Estimated by a model fitted to DFT

{"compound": "Ir(110)/ilmenite-type CaSnO₃(0001)", "method": "estimated r2SCAN+rVV10", "remark": "this method failed a lab check: work of separation", "work of interfacial separation [J m-2]": 1.2}
{"compound": "PtSe₂(0001)/Bi₂O₂Se(101)", "method": "estimated r2SCAN+rVV10", "remark": "this method failed a lab check: work of separation", "work of interfacial separation [J m-2]": 0.4}
{"compound": "CoAl(100)/YPd₃(110)", "method": "estimated r2SCAN+rVV10", "work of interfacial separation [J m-2]": 4.2}
{"compound": "Pnma Cr3C2(101) on P63/mmc AgCoO2(10-10)", "method": "estimated r2SCAN+rVV10", "remark": "this method failed a lab check: work of separation", "work of interfacial separation [J m-2]": 2.8}